Estimated by a model fitted to DFT

ML-estimated r2SCAN+rVV10 run on orthorhombic ScGe(001)/cubic GaAs(100) interface (remark: this method failed a lab check: work of separation) finished: W_sep = 1.4 J/m^2
ML-estimated r2SCAN+rVV10 run on cubic ScPt3(100)/cubic LaMg3(100) interface finished: W_sep = 3.4 J/m^2
ML-estimated r2SCAN+rVV10 run on cubic LaMg(100)/cubic TiTc(110) interface finished: W_sep = 2.7 J/m^2
ML-estimated r2SCAN+rVV10 run on monoclinic Cu2SiSe3(010)/rhombohedral KLaO2(0001) interface finished: W_sep = 0.3 J/m^2
ML-estimated r2SCAN+rVV10 run on cubic TaC(100)/cubic InSb(100) interface (remark: this method failed a lab check: work of separation) finished: W_sep = 1.1 J/m^2
ML-estimated r2SCAN+rVV10 run on C2/c YNbO4(010) on R-3c TeO3(01-12) finished: W_sep = 1 J/m^2
ML-estimated r2SCAN+rVV10 run on cubic Ge(100)/hexagonal MoS2(0001) interface finished: W_sep = 0.4 J/m^2
ML-estimated r2SCAN+rVV10 run on hexagonal ThNi2(10-10)/cubic Sr3BiN(110) interface (remark: this method failed a lab check: work of separation) finished: W_sep = 1.8 J/m^2
ML-estimated r2SCAN+rVV10 run on tetragonal ZrSiSe(001)/tetragonal TiAlN2(001) [rock salt (100)] interface finished: W_sep = 1.2 J/m^2
ML-estimated r2SCAN+rVV10 run on I4/mmm In(001) on I4/mmm Pt2Si(112) finished: W_sep = 2.4 J/m^2
ML-estimated r2SCAN+rVV10 run on orthorhombic HfGe2(010)/cubic PtSn2(110) interface finished: W_sep = 1.9 J/m^2
ML-estimated r2SCAN+rVV10 run on cubic LaS(100)/cubic YNiSb(100) interface (remark: this method failed a lab check: work of separation) finished: W_sep = 1.3 J/m^2